Surrogate-model predictions

Calculations on the Ti–Hf complex (Ti_Hf–Hfᵢ) in polar orthorhombic HfO₂ in Pca2₁ with ML-estimated HSE06 yield a binding energy (positive if they attract) (Fermi level at mid-gap) of 0.86 eV.